However they are worded, all statements below give machine-learned estimates of the named method's results, not calculations or measurements. Some random noise has been added.

At the ML-predicted r²SCAN level, the relaxed adhesion energy (work per area to split the interface, minimized over which surface keeps the impurity) for an overlayer of AgMg(110) on In₂O₃(110) (bixbyite type) with 0.61 ML of S at the buried interface (remark: not checked against measurements) is 1.7 J/m2.
Result for diamond-cubic germanium containing an extra Mn atom between lattice sites attached to a vacancy with one Se on neighbouring lattice sites, ML-predicted HSE06 level, capture energy (drop in energy on adding one neutral interstitial to the neutral cluster): about 3.3 eV.
With exchange and correlation described by ML-predicted r²SCAN, the relaxed adhesion energy (work per area to split the interface, minimized over which surface keeps the impurity) for an overlayer of Pd(111) on spinel-type MgAl₂O₄(001) with C at a coverage of 0.81 ML at the buried interface (remark: not checked against measurements) is about 0.01 J/m2.
What does ML-predicted HSE06 give for the binding energy (positive if they attract) (between neutral defects) of the Pt_i-Nb_Sn associate in tetragonal tin monoxide? 1.7 eV.
For Ge on a host lattice site at the junction of TiAl₂ and Si(111) (remark: an idealized interface), the interfacial dopant segregation energy expected from ML-predicted r²SCAN is -0.2 eV.
When an overlayer of Au(001) on rutile-type SnO₂(100) with Al at 3.3 atoms per nm² at the buried interface (remark: not checked against measurements) is treated with ML-predicted r²SCAN, the separation energy per unit area (after relaxation, impurity kept on the side that minimizes the energy) is 0.14 J/m2.
When one Au atom in an interstitial position placed at the ZrGe (FeB type)-on-Ge(111) interface (remark: an idealized interface) is treated with ML-predicted r²SCAN, the best-site segregation energy is -1.36 eV.
The ML-predicted HSE06 value of the complex binding energy (neutral pair from neutral constituents, > 0 is attractive) for Cu_i-V_O in magnesium oxide is 5.14 eV.
[ML-predicted r²SCAN] The relaxed work of separation for Sb(0001) on Co2Si-type Ni₂Si(100) with 1.0e15 atoms/cm² of Ti where the two meet (remark: not checked against measurements) is about 2.09 J/m2.
With the ML-predicted r²SCAN functional, the work of separation for the Mo(110)/rock salt-type NaCl(110) stack with 3.0 atoms/nm² of B between the layers (remark: not checked against measurements) works out to 0.27 J/m2.
ML-predicted HSE06 puts the association energy (neutral defects, energy released on pairing) for P on Ga's site next to interstitial H in zinc-blende GaAs (F-43m) at 1.30 eV.
ML-predicted r²SCAN | the Ni(001)/In₂O₃(110) (bixbyite type) interface with 9.6e14 atoms/cm² of F (remark: not checked against measurements) | relaxed separation work | 0.67 J/m2
The ML-predicted r²SCAN data give the interfacial work of separation for W(110) deposited over C at an areal density of 10.7 nm^-2 on rock salt-type TiC(110) (remark: not checked against measurements) as about 4.0 J/m2.
Density functional theory with ML-predicted HSE06 puts the association energy (energy released on pairing) for neutral pair from neutral constituents for As on N's site next to S on N's site in wurtzite AlN (P63mc) at 0.22 eV.
Note that the ML-predicted r²SCAN interface segregation energy (referenced to the dopant inside the semiconductor, negative if the best interface site attracts it) for F at an interstitial site at the interface between Rh₂Sb (relaxed from COD 7222905) and Si(001) (remark: an idealized interface) is about -1.4 eV.
We consider an interface holding H at a coverage of 2/3 ML between Pd(001) and wolframite-type InTaO₄(1̄11) (remark: this method failed a lab check: a work of adhesion's change between two substrates), for which the ML-predicted r²SCAN+rVV10 work of separation is 0.9 J/m2.
